Calculated results with some random noise added

## monoclinic HfO2 (space group P21/c), C on O's site next to Lu on Hf's site
approximate HSE06 results
reaction energy gain for C_O(+3) + Lu_Hf(-1) → C_O–Lu_Hf(+2): 0.92 eV

## wurtzite GaN (space group P63mc), Ca atom occupying a Ga site next to the Ga vacancy
approximate HSE06 results
remark: the host may rearrange around Ca_Ga–v_Ga(-1); Ca_Ga–v_Ga can rearrange into a lower defect
energy lowering upon pairing, Ca_Ga(-1) + v_Ga(0) → Ca_Ga–v_Ga(-1): 0.73 eV

## orthorhombic Si2N2O, B_Si-N_O pair
approximate HSE06 results
position of the 0/-1 level above the VBM: 2.03 eV

## zinc-blende ZnTe, P_Te substitution beside a P_Te substitution
approximate HSE06 results
transition level above valence band (0/-2): 0.15 eV

## zinc-blende InP, vacant In site with C occupying one P site as its nearest neighbour
approximate HSE06 results
remark: C_P–v_In(+3) can rearrange into a lower defect; C_P–v_In can rearrange into a lower defect; v_In(0) can rearrange into a lower defect; the host may rearrange around v_In(0); v_In can rearrange into a lower defect
binding energy for E_F pinned at the valence band's top: 2.66 eV

## wurtzite AlN (space group P63mc), Zr in place of one Al atom beside O at a N site
approximate HSE06 results
binding energy evaluated at the conduction band's bottom: 1.18 eV

## Si3N4 (space group P63/m), Fe_i, q = 0, β-phase, unpaired electrons: 2
approximate HSE06 results
long-range migration barrier (along [0 0 1]): 0.48 eV

## BN (space group F-43m), 1NN complex of a single H interstitial with O on the N sublattice
approximate HSE06 results
binding energy for all-neutral constituents: 3.32 eV